CuGaTeSe (Cc, monoclinic), magnesium-on-copper substitution, in the growth that favours it most
functional: ML-r2SCAN+rVV10 with HSE06 band edges
remark: further charges may be stable
E_f(q = -1, EF = E_VBM): 3.21 eV

ordered Cd₀.₇₅Zn₀.₂₅Te (P4̄3m, cubic), indium-on-cadmium substitution, in the growth that favours it most
functional: ML-r2SCAN+rVV10 with HSE06 band edges
remark: further charges may be stable
E_f(q = -1, EF = E_VBM): 2.81 eV

alpha-GaGeTe, hydrogen interstitial defect, in the growth that favours it most
functional: ML-r2SCAN+rVV10 with HSE06 band edges
remark: further charges may be stable
E_f(q = -1, EF = E_VBM): 1.83 eV

SiO₂ (P3₁21, trigonal), terbium-on-silicon substitution, in the growth that favours it most
functional: ML-r2SCAN with HSE06 band edges
remark: further charges may be stable
E_f(q = -1, EF = E_VBM): 6.73 eV

CuBSe2 (I-42d), As on Se's site, in the growth that favours it most
functional: ML-r2SCAN with HSE06 band edges
remark: further charges may be stable
E_f(q = -1, EF = E_VBM): 1.59 eV

LiNiSbS₃ (P2₁2₁2₁, orthorhombic), nickel-on-lithium antisite, in the growth that favours it most
functional: ML-r2SCAN with HSE06 band edges
remark: further charges may be stable
E_f(q = -1, EF = E_VBM): 2.02 eV

CsCa₃SiAs (P4̄2₁m, tetragonal), manganese-on-arsenic substitution, in the growth that favours it most
functional: ML-r2SCAN+rVV10 with HSE06 band edges
remark: further charges may be stable
E_f(q = -1, EF = E_VBM): 2.23 eV

MgP₂ (P4₃2₁2, tetragonal), carbon-on-phosphorus substitution, in the growth that favours it most
functional: ML-r2SCAN with HSE06 band edges
remark: further charges may be stable
E_f(q = -1, EF = E_VBM): 3.54 eV

In3AlSb4 (I-42m), Ce on In's site, in the growth that favours it most
functional: ML-r2SCAN+rVV10 with HSE06 band edges
remark: further charges may be stable
E_f(q = -1, EF = E_VBM): 3.47 eV

Sr₂CaO₃ (P3̄m1, trigonal), iron-on-calcium substitution, in the growth that favours it most
functional: ML-r2SCAN with HSE06 band edges
remark: further charges may be stable
E_f(q = -1, EF = E_VBM): 5.92 eV

Mg₃BeS₄ (I4̄2m, tetragonal), oxygen-on-sulfur substitution, in the growth that favours it most
functional: ML-r2SCAN with HSE06 band edges
remark: further charges may be stable
E_f(q = -1, EF = E_VBM): 6.12 eV

Bi₂Te₃ (R3̄m, rhombohedral), tin-on-bismuth substitution, in the growth that favours it most
functional: ML-r2SCAN+rVV10 with HSE06 band edges
remark: further charges may be stable
E_f(q = -1, EF = E_VBM): 0.40 eV

GaN (F4̄3m, cubic), magnesium-on-gallium substitution, in the growth that favours it most
functional: ML-r2SCAN with HSE06 band edges
remark: further charges may be stable
E_f(q = -1, EF = E_VBM): 2.60 eV

HgCdSeS (R3m, rhombohedral), cobalt-on-mercury substitution, in the growth that favours it most
functional: ML-r2SCAN+rVV10 with HSE06 band edges
remark: further charges may be stable
E_f(q = -1, EF = E_VBM): 1.67 eV

thoreaulite (SnTa₂O₆), hydrogen interstitial defect, in the growth that favours it most
functional: ML-r2SCAN with HSE06 band edges
remark: further charges may be stable
E_f(q = -1, EF = E_VBM): 4.16 eV